# Values estimated by a neural network for known or invented materials (not simulated directly)

| crystal | space group | method | remark | top zone-centre optical mode [cm-1] |
|---|---|---|---|---|
| Ca$_{2}$Pb$_{3}$O$_{8}$ | C2/m, No. 12 | ML-DFT (r2SCAN) | without LO-TO splitting | 567 |
| Li$_{2}$HgO$_{4}$ | I4$_{1}$/a, No. 88 | ML-DFT (r2SCAN) | without LO-TO splitting | 758 |
| GaAlF$_{6}$ | R32, No. 155 | ML-DFT (r2SCAN) | without LO-TO splitting | 672 |
| FeIn$_{3}$O$_{6}$ | C2/m, No. 12 | ML-r2SCAN+U | without LO-TO splitting | 651 |
| Ba$_{2}$LaTlS$_{5}$ | Cmc2$_{1}$, No. 36 | ML-r2SCAN+rVV10 | without LO-TO splitting | 321 |
| Al$_{31}$SbN$_{32}$ | P-43m, No. 215 | ML-DFT (r2SCAN) | without LO-TO splitting | 834 |
| Eu$_{3}$(InO$_{3}$)$_{2}$ | C2/c, No. 15 | ML-DFT (r2SCAN) | without LO-TO splitting | 546 |
| CuNi$_{3}$O$_{6}$ | Cmmm, No. 65 | ML-r2SCAN+U | without LO-TO splitting | 682 |
| Bi$_{6}$PdO$_{8}$(AsO$_{4}$)$_{2}$ | C2, No. 5 | ML-DFT (r2SCAN) | without LO-TO splitting | 843 |
| AgNiRhF6 | P42nm | ML-r2SCAN+U | without LO-TO splitting | 550 |
| Zr$_{3}$Ta$_{6}$Ge$_{2}$P | I4/mcm, No. 140 | ML-DFT (r2SCAN) | without LO-TO splitting | 336 |
| RbAu(TeO$_{4}$)$_{2}$ | Cm, No. 8 | ML-DFT (r2SCAN) | without LO-TO splitting | 814 |
| Mg$_{3}$Be$_{2}$O$_{2}$N$_{2}$ | R-3m, No. 166 | ML-hybrid DFT (HSE06) | without LO-TO splitting | 926 |
| K$_{2}$ZrAs$_{2}$S$_{6}$ | P-3, No. 147 | ML-r2SCAN+rVV10 | without LO-TO splitting | 398 |
| LuNbO$_{3}$ | P-1, No. 2 | ML-r2SCAN+U | without LO-TO splitting | 686 |
| Fr2Pt3S4 | Fmmm | ML-DFT (r2SCAN) | without LO-TO splitting | 372 |
| SrNdMgZn | Imma, No. 74 | ML-DFT (r2SCAN) | without LO-TO splitting | 185 |
| Li$_{2}$CdSnS$_{4}$ | I-4, No. 82 | ML-DFT (r2SCAN) | without LO-TO splitting | 386 |
| Y$_{2}$Sc$_{2}$ZnTe$_{3}$Se$_{4}$ | Imm2, No. 44 | ML-r2SCAN+rVV10 | without LO-TO splitting | 266 |
| ZrTa7V7WO40 | P1 | ML-DFT (r2SCAN) | without LO-TO splitting | 1087 |
| HfZr$_{4}$In$_{4}$Se$_{5}$O$_{11}$ | C2/m, No. 12 | ML-DFT (r2SCAN) | without LO-TO splitting | 751 |
| BaPdSn | P-62m, No. 189 | ML-DFT (r2SCAN) | without LO-TO splitting | 152 |
| Mg$_{3}$Nb$_{4}$(CrO$_{4}$)$_{6}$ | P-1, No. 2 | ML-r2SCAN+U | without LO-TO splitting | 836 |
| Zr$_{18}$CO$_{4}$ | R-3m, No. 166 | ML-DFT (r2SCAN) | without LO-TO splitting | 508 |